Rough figures, taken from calculations and perturbed at random

approximate HSE gives the C-Sn pair (C<sub>N</sub>–Sn<sub>Ga</sub>) in GaN (gallium(III) nitride) a transition level above valence band (+1/0) of -0.31 eV. approximate HSE gives the P-P pair (P<sub>Si</sub>–P<sub>Si</sub>) in sinoite (disilicon dinitride oxide) a transition level above valence band (+2/0) of 3.55 eV. approximate HSE gives the Be-Ga pair (Be<sub>Ga</sub>–Ga<sub>i</sub>) in β-gallia (remark: Be_Ga–Ga_i(+2) has rearranged away from the named sites; the host may rearrange around Be_Ga–Ga_i(0); at or just beyond a band edge in HSE06) a transition level above valence band (+2/0) of 4.23 eV. approximate HSE gives the C-In pair (C<sub>O</sub>–In<sub>Hf</sub>) in monoclinic hafnium dioxide [P2<sub>1</sub>/c, monoclinic] (remark: the host may rearrange around C_O–In_Hf(+5)) a transition level above valence band (+5/+3) of 2.11 eV. approximate HSE gives the Hf-N pair (Hf<sub>La</sub>–N<sub>O</sub>) in hexagonal lanthanum(III) oxide (remark: Hf_La–N_O(+5) may not be converged) a transition level above valence band (+5/+3) of 1.75 eV. approximate HSE gives the Mo-Si pair (Mo<sub>In</sub>–Si<sub>In</sub>) in bixbyite indium sesquioxide [Ia-3, cubic] a transition level above valence band (+3/+2) of 2.06 eV. approximate HSE gives the Sn-H pair (Sn<sub>Ga</sub>–H<sub>i</sub>) in InGaZnO<sub>4</sub> (indium gallium zinc oxide) [P2/m, monoclinic] (alloy in an ordered configuration) a transition level above valence band (+2/0) of 3.42 eV. approximate HSE gives Mg replacing Si (Mg<sub>Si</sub>) in beta-trisilicon tetranitride a transition level above valence band (0/-1) of 0.68 eV. approximate HSE predicts that the S-S pair (S<sub>C</sub>–S<sub>C</sub>) in 4H-carborundum has a transition level above valence band (+1/0) of 2.53 eV. approximate HSE predicts that the F-Si pair (F<sub>O</sub>–Si<sub>Hf</sub>) in hafnon (hafnium orthosilicate) has a transition level above valence band (+2/+1) of 0.36 eV. approximate HSE predicts that the Ca-Ga pair (Ca<sub>Al</sub>–Ga<sub>Al</sub>) in alpha-aluminium oxide [R-3c, rhombohedral] has a transition level above valence band (+2/+1) of 0.59 eV. approximate HSE predicts that C on N's site next to a vacancy of N in BN [F-43m] (remark: C_N–v_N can rearrange into a lower defect) has a transition level above valence band (-1/-2) of 5.39 eV.